A fitted model's guesses for materials that may not exist (not simulated directly):

The (10-14) surface of Ca4V2O9 in P63/m was studied in ML-r2SCAN, where its surface formation energy equals 0.79 J m⁻². hexagonal Zr$_{3}$GaS$_{2}$ in P6$_{3}$/mmc, No. 194 was studied in ML-r2SCAN, where its intrinsic resistivity at 300 K equals 68 μΩ cm.